{"formula": "triclinic CsHPO3F", "sg": "#2", "xc": "ML-r²SCAN + spin-orbit coupling", "conduction band spin splitting parameter α_c [eV Å]": 0.0000}
{"formula": "triclinic C14H18ClN3O4", "sg": "#2", "xc": "ML-r²SCAN + spin-orbit coupling", "conduction band spin splitting parameter α_c [eV Å]": 0.0000}
{"formula": "rhombohedral Na8SnSi6O18", "sg": "#166", "xc": "ML-r²SCAN + spin-orbit coupling", "conduction band spin splitting parameter α_c [eV Å]": 0.0000}
{"formula": "monoclinic KIrO4", "sg": "#15", "xc": "ML-r²SCAN + spin-orbit coupling", "conduction band spin splitting parameter α_c [eV Å]": 0.0000}